Estimates, from a fitted model

Columns: ML-estimated heat of formation [eV/atom]; ML-estimated heat conductivity [W/(cm K)]; ML-estimated melting point [kelvins]
SnCo<sub>2</sub>Ga (space group Fm-3m) = -0.20 0.251 1311
K<sub>2</sub>Ag<sub>3</sub> = 0.03 0.467 658
Eu<sub>3</sub>Si<sub>5</sub> = -0.63 0.0273 1542
CsTlO<sub>2</sub> = -1.13 0.0171 1235
Sr0.977Fe0.023O = -3.02 0.056 2443
Rb<sub>17</sub>Sn<sub>4</sub> = -0.20 0.0059 657
Rb2TaHf2Cl8 = -1.93 0.0081 994
Rb<sub>2</sub>NaLuCl<sub>6</sub> = -2.44 0.0099 1065
Fe<sub>9</sub>Ni<sub>2</sub> = -0.01 0.73 1568
BaZn2 = -0.21 0.100 814
AuPb = -0.11 0.452 723
K<sub>2</sub>H<sub>2</sub>C<sub>2</sub>S<sub>5</sub> = -0.47 0.0115 523
ZrCO<sub>4</sub> = -2.69 0.092 1653
Fe<sub>4</sub>C<sub>3</sub> = 0.07 0.113 1531
copper(II) iodide = -0.23 0.0148 649
ScFeF<sub>6</sub> = -3.39 0.0394 1132